Surrogate-model predictions

## hexagonal RhTe(10-10) on an orthorhombic P2O5(100) substrate
estimated r2SCAN+rVV10 results
remark: this method failed a lab check: work of separation
work of separation: 0.17 J m-2

## P63/mmc MoS2(0001) on P-3m1 MgI2(0001)
estimated r2SCAN+rVV10 results
work of separation: 0.25 J m-2

## hexagonal Ti2AlN(10-10) on an orthorhombic V6Si5(011) substrate
estimated r2SCAN+rVV10 results
work of separation: 2.36 J m-2

## hexagonal CdS(0001)A on a cubic LiI(111) substrate
estimated r2SCAN+rVV10 results
work of separation: 0.87 J m-2

## Ni(001) in contact with Al-terminated Ti3AlC2(0001)
estimated r2SCAN+rVV10 results
remark: this method has passed no lab check, and failed one on pairs that react
work of separation: 4.55 J m-2

## hexagonal MoTe2(0001) on an orthorhombic Sr2Ge(100) substrate
estimated r2SCAN+rVV10 results
work of separation: 0.64 J m-2

## tetragonal Si3Ge(110) [diamond structure (100)] on a tetragonal InGaP2(112) [zincblende (110)] substrate
estimated r2SCAN+rVV10 results
work of separation: 1.53 J m-2

## cubic Cs(111) on a cubic Cr(100) substrate
estimated r2SCAN+rVV10 results
work of separation: 0.53 J m-2